Machine-learned estimates follow: all values approximate what the named method would give, and none is a calculation or measurement. Some random noise has been added.

The estimated HSE06 result for the trapping energy (energy released when the neutral cluster binds one more neutral interstitial) of Ge (Fd-3m) containing one Mn atom in an interstitial position attached to a dopant-vacancy complex of composition Bi4V is 1.0 eV.
This section concerns substitutional Al on the Si site where amorphous Ga2O3 meets Si(001) (remark: an idealized interface; a learned potential made the glass), whose interface segregation energy (lowest-energy interface site minus semiconductor bulk site) in estimated r2SCAN is -0.7 eV.
In this work, the separation energy per unit area (after relaxation, impurity kept on the side that minimizes the energy) for B-ended aluminium diboride-type ZrB2(0001) coated with Ca(001), with 9.6 atoms/nm² of F at the boundary (remark: this method has passed no lab check, and failed one on pairs that react) at the estimated r2SCAN+rVV10 level is 4.0 J/m².
According to estimated HSE06, the cumulative binding energy for a vacancy decorated with one Ge and three N on adjacent substitutional sites in silicon (remark: all defects neutral) equals 7.79 eV.
The estimated HSE06 data give the defect-pair binding energy (all species neutral, positive for attraction) for the first-neighbour pair formed by an added Co atom on top of the layer and C substituting for Mo in monolayer MoTe2 as 2.82 eV.
Note on the Al_La substitutional defect and the Y-on-La substitution on neighbouring sites in La2O3 (P-3m1): pair binding energy (energy of the isolated neutral defects minus that of the neutral pair) with estimated HSE06 is 0.1 eV.
For a single Fe adatom and the vanadium adatom on neighbouring sites in monolayer WS2, the binding energy (separated minus paired, all defects neutral) at the estimated HSE06 level of theory is about 3.6 eV.
The estimated HSE06 functional places the binding energy (energy released when two neutral defects form a neutral pair) for a complex of a vacancy left by a missing La atom and the C-on-La substitution at nearest-neighbour separation in La2O3 (P-3m1) at about 4.0 eV.
With the estimated HSE06 functional, the pairing energy (isolated neutral defects minus neutral pair, positive if bound) for the nearest-neighbour configuration of a single Ru atom replacing Ge and substitutional Fe on the Ge site in Ge (Fd-3m) works out to 1.2 eV.
[estimated r2SCAN] The interfacial dopant segregation energy for a substitutional Si atom at the Ge(001) face beneath a layer of V3Si (remark: an idealized interface) is -0.6 eV.
If you need the binding energy (cost of moving the two defects far apart, all species neutral) for the Ag_i defect as a nearest neighbour of one Hf atom in an interstitial position in silicon, estimated HSE06 gives about 1.10 eV.
